Surrogate-model predictions

estimated r2SCAN+rVV10 gives I4/m Zr5Te4(110) on Pnma GeSe(100) (remark: this method failed a lab check: work of separation) a work of separation (WoS) of 0.57 J/m^2. estimated r2SCAN+rVV10 gives CrB4(101) (Pnnm)/NdCd(100) (Pm-3m) a work of separation (WoS) of 3.79 J/m^2. estimated r2SCAN+rVV10 predicts that Cu(100) (Fm-3m)/Zr3AlN(001) (Cmcm) has a work of separation (WoS) of 3.25 J/m^2. estimated r2SCAN+rVV10 gives a film of Sc(0001) on Ti-terminated 312 MAX-structured Ti3AlC2(0001) (remark: this method has passed no lab check, and failed one on pairs that react) an interfacial cleavage energy of 3.11 J/m^2. estimated r2SCAN+rVV10 gives P63/mmc Zr(10-11) on F-43m BeTe(110) (remark: this method failed a lab check: work of separation) a work of separation (WoS) of 1.84 J/m^2. estimated r2SCAN+rVV10 gives Fd-3m HfMo2(110) on Pnnm In4Te3(010) (remark: this method failed a lab check: work of separation) a work of separation (WoS) of 1.96 J/m^2. estimated r2SCAN+rVV10 predicts that P-6m2 ZrTe(10-10) on Pnma SrH2(001) (remark: this method failed a lab check: work of separation) has a work of separation (WoS) of 0.41 J/m^2. estimated r2SCAN+rVV10 predicts that a film of La(001) on SiO2(101) (α-cristobalite type) (remark: this method failed a lab check: a work of adhesion's change between two substrates) has an interfacial cleavage energy of 0.26 J/m^2. estimated r2SCAN+rVV10 predicts that AlF3(01-12) (R-3c)/ZnAl2S4(100) (Fd-3m) has a work of separation (WoS) of 1.28 J/m^2. estimated r2SCAN+rVV10 gives NiB(010) (Cmcm)/LaMg(110) (Pm-3m) a work of separation (WoS) of 2.65 J/m^2. estimated r2SCAN+rVV10 gives Fm-3m Pd(111) on F-43m ScNiSb(110) (remark: this method failed a lab check: work of separation) a work of separation (WoS) of 3.39 J/m^2. estimated r2SCAN+rVV10 gives a film of Ni(111) on rhombohedral MoB2-structured MoB2(10−14) (remark: this method has passed no lab check, and failed one on pairs that react) an interfacial cleavage energy of 3.92 J/m^2.